Predictions of a model fitted to DFT for known or invented materials:

| formula | space group | functional | remark | result |
|---|---|---|---|---|
| SrGaPbN3O8 | Fd-3 | ML-r²SCAN and HSE06 | - | electronic permittivity 3.3 |
| Ba2La4CuPt2(001) slab | P-4m2 | an ML model of the study of adsorption in HSE06+D4 (starting from r²SCAN+rVV10's structures) | - | adsorption energy of S by HSE06+D4 -3.3 eV |
| SrCoSi | P4/nmm | ML-r2SCAN meta-GGA | - | bulk modulus 38 GPa |
| In0.5625Al0.4375As0.5625Sb0.4375–AlSb heterointerface, pseudomorphic on GaSb(110) | - | ML-HSE06+SOC | this method failed a lab check | hole barrier from the first layer into the second -0.1 eV |
| 1L-Bi2Te3 contacted by graphite | - | ML-r²SCAN+rVV10 with HSE06 band edges | this method failed a lab check | electron barrier -0.4 eV |
| a-Si0.6La0.4O1.8–SiGe interface | - | ML-r²SCAN with hybrid band edges, after melting in r²SCAN | this method failed a lab check | electron barrier 3.0 eV |
| Ra4Hf3Ti3Sn4F40 | P2/c | ML-HSE06 hybrid DFT | - | estimated band gap 4.2 eV |
| amorphous Sb78Lu22 oxide | - | ML-r²SCAN+rVV10 | a learned potential made the glass | formation energy -1.9 eV/atom |